# Approximate values from a learned model for real and hypothetical materials (not simulated directly)

| crystal | method | remark | per-atom formation energy [eV/atom] |
|---|---|---|---|
| amorphous Ta55Cu30Ir9Co6 | ML-DFT-r2SCAN | a learned potential made the glass | 0.06 |
| amorphous Ta41P40B14Fe5 | ML-DFT-r2SCAN | a learned potential made the glass | -0.40 |
| amorphous 60.9SiO2–14.9Y2O3–24.1ZrO2 (mol%) | ML-r²SCAN+rVV10 | a learned potential made the glass | -3.34 |
| amorphous As10Se57Te33 | ML-r²SCAN+rVV10 | a learned potential made the glass | 0.08 |
| amorphous Hf51Ti22Zr22Al5 oxide | ML-r²SCAN+rVV10 | a learned potential made the glass | -3.60 |
| amorphous 56TeO2–44SiO2 (mol%) | ML-r²SCAN+rVV10 | a learned potential made the glass | -1.87 |
| amorphous As21Ge18S37Te24 | ML-r²SCAN+rVV10 | a learned potential made the glass | -0.08 |
| amorphous B35H22Si26N17 (mass density 1.703 g cm⁻³) | ML-r²SCAN+rVV10 | a learned potential made the glass | -0.16 |